However they are worded, all statements below give machine-learned estimates of the named method's results, not calculations or measurements. Some random noise has been added.

Using ML-predicted HSE06, we find that the pair binding strength (energy by which the neutral pair lies below its separate neutral constituents) for anatase TiO2 containing the As-on-Ti substitution and an interstitial Ni atom as nearest neighbours is 0.26 eV.
Property: segregation energy (dopant energy at the best interface site minus that inside the semiconductor); system: one In atom in place of a host Ge atom placed at the ZrSi-on-Ge(001) interface (remark: an idealized interface); ML-predicted r2SCAN value: -0.7 eV.
For a system consisting of a complex of Ga occupying one Si site and one La atom in place of a host Si atom at nearest-neighbour separation in SiGe, ordered as zinc blende (the real alloy is random), the ML-predicted HSE06 neutral complex binding energy is 0.7 eV.
Property: binding energy (separated minus paired, all defects neutral); system: the 1NN complex of the Cl_C substitutional defect with the Zn-on-Si substitution in SiC (F-43m); ML-predicted HSE06 value: about 4.5 eV.
The entry for substitutional Si at the interface of Ge(111) with an overlayer of ZrGe2 (remark: an idealized interface) records the ML-predicted r2SCAN dopant segregation energy (positive if the dopant prefers the semiconductor interior to every interface site) as about -0.34 eV.
For In on a host lattice site at the plane of contact between Mo3Ge and SiGe(110) (remark: an idealized interface), the best-site segregation energy (interface minus semiconductor interior) at the ML-predicted r2SCAN level of theory is -0.96 eV.
What does ML-predicted HSE06 give for the pair dissociation energy (energy needed to split the neutral pair into isolated neutral defects) of a complex of a single Al interstitial and Se substituting for O at nearest-neighbour separation in bixbyite In2O3? about 0.1 eV.
In the case of the complex formed when Ru at an interstitial site joins a cluster of three Se substituted next to a vacancy in Si (remark: all defects neutral), the binding energy of the added interstitial from ML-predicted HSE06 is 1.4 eV.
ML-predicted HSE06 defect-pair binding energy for a pair of adjacent defects in CeO2 (Fm-3m) comprising a single Cr interstitial and interstitial Co (remark: all defects neutral): about 0.8 eV.
The ML-predicted HSE06 functional places the complex binding energy (sum of the two neutral formation energies minus that of the neutral pair) for a single S interstitial trapped at a vacancy on the Ca sublattice in fluorite CaF2 at 5.7 eV.
When an extra S atom between lattice sites where HfGe meets Si(001) (remark: an idealized interface) is treated with ML-predicted r2SCAN, the segregation energy per atom (most stable interface position minus a position inside the semiconductor) is -2.2 eV.
Question: For the 1NN complex of Ga occupying one Mg site with the Nb_i defect in MgO, what is the defect binding energy (pair and separate parts all uncharged, positive means bound) in ML-predicted HSE06? Answer: about 2.6 eV.
The neutral binding energy (referenced to the two isolated neutral defects, positive if pairing is favoured) that ML-predicted HSE06 assigns to one N atom in an interstitial position next to Ti at an interstitial site in C is about 5.91 eV.
Here the defect binding energy (pair and separate parts all uncharged, positive means bound) for Pd on the Ge sublattice with the As-on-Si substitution as its nearest neighbour in SiGe, ordered as zinc blende (the real alloy is random) is given by ML-predicted HSE06 as 1.5 eV.
Using ML-predicted HSE06, we find that the pair binding energy for the Li interstitial as a nearest neighbour of a single N interstitial in germanium (remark: all defects neutral) is 1.5 eV.
